formula & space group & case & method & remark & result \\
\hline
Ag₂Cu₆Zr₃Sb₂S₁₃ & P2₁/c & - & ML-r²SCAN & - & estimated band gap Eg 1.0 eV \\
Cu₃TiS₃O₁₄ & Pnma & at 300 K & ML-r2SCAN+rVV10 & - & isotope-pure lattice thermal conductivity (LTC) 1.6 W/mK \\
Ga₈Te₉Se₃ & R-3 & - & ML-r2SCAN+rVV10 & - & estimated band gap Eg 1.3 eV \\
Pt₃RuLa₄(012) surface & Pmm2 & - & ML-RPBE & - & hydrogen adsorption energy calculated with the RPBE functional -0.6 eV \\
amorphous Ti₀.₆₁Mg₀.₂₆Bi₀.₁₃O₁.₆₈ & - & - & ML-r2SCAN+rVV10 & a learned potential made the glass & modulus of elasticity 111 GPa \\
FeDy₃Rb₁₈S₁₃ & P4/mmm & - & ML-HSE & 4f levels left out & estimated band gap Eg 1.1 eV \\
Mn₅Ge₃C(11-22) surface & P6₃/mcm & - & ML-r²SCAN & - & work function Φ 4.4 eV \\
BiAgBa₄O₆ & Cmcm & - & ML-r²SCAN & - & ε(0) 23 \\
CdNa₂Ge₂S₆ & Cc & - & ML-r²SCAN & - & me* 0.5 mₑ \\
AgNbO₃/PbHfO₃ heterojunction grown on PbTiO₃(001) & - & - & an ML model of a dielectric-dependent hybrid + SOC & this method failed a lab check & conduction band lineup (PbHfO₃ measured from AgNbO₃) 1.0 eV \\
amorphous SiO₂/HfO₂ with a mixed-oxide dipole layer (75% Yb, 25% Be) & - & - & ML-r²SCAN & a learned potential made the glass; this method failed a lab check; the HfO2 is largely crystalline & change in threshold voltage -0.23 V \\
interface between PdSn₄ and c-BN(110) & - & - & ML-r2SCAN with HSE06 band edges & this method failed a lab check & n-type barrier height 2.3 eV \\